Machine-learning estimates for known or invented materials.

Crystal & Space group & Functional & −ε′/ε″ (633 nm) \\
\hline
cubic Ir₁₃Co₃ & Pm3̄m, #221 & ML-r2SCAN & 0.63 \\
orthorhombic CaIn₅Sn₆ & Immm, #71 & ML-r2SCAN & 1.32 \\
orthorhombic LiTiNb₂ & Pmmn, #59 & ML-r2SCAN & 0.24 \\
tetragonal Sr₂RhBi₃Ge₄ & P4̄m2, #115 & ML-r2SCAN & 0.21 \\
tetragonal Pt₆ScGa & P4/mmm, #123 & ML-r2SCAN & 0.00 \\
La2CoPt3As4 & P-4m2 & ML-r2SCAN & 0.00 \\
Hg2PtZn6 & C2/m & ML-r2SCAN & 0.60 \\
monoclinic ZrAgNb & C2/m, #12 & ML-r2SCAN & 0.05 \\
Zr2Al6Cr3Ru3 & P4/m & ML-r2SCAN & 0.00 \\
Ba2SrSb9 & Cmmm & ML-r2SCAN & 0.43 \\
tetragonal TiPd₈V₂ & P4/mmm, #123 & ML-r2SCAN & 0.05 \\
LaPtIr2 & Cmcm & ML-r2SCAN & 0.13 \\
tetragonal Sc₄MoN₄ & P4mm, #99 & ML-r2SCAN & 0.09 \\
hexagonal YWAl & P6̄2m, #189 & ML-r2SCAN & 0.05 \\
tetragonal Si₅CdGa₂ & P4/nbm, #125 & ML-r2SCAN & 0.06 \\
orthorhombic La₈Tm₃BiCl₃F & Pmc2₁, #26 & ML-r2SCAN & 0.27 \\
Sc2InB2 & Cmmm & ML-r2SCAN & 0.02 \\
tetragonal La₃AgAl₂ & P4/mmm, #123 & ML-r2SCAN & 0.20 \\
Rb2In30Re3Pd9 & P4/mbm & ML-r2SCAN & 0.26 \\
Ir3SnSb2 & I4/mmm & ML-r2SCAN & 0.16 \\
cubic Nb₇Ge & F4₁32, #210 & ML-r2SCAN & 0.24 \\
monoclinic V₂Co₆Pd & C2/m, #12 & ML-r2SCAN & 0.09 \\
tetragonal YCu₂GaTi & I4mm, #107 & ML-r2SCAN & 0.19 \\
orthorhombic YPtAg₂ & Cmcm, #63 & ML-r2SCAN & 0.13 \\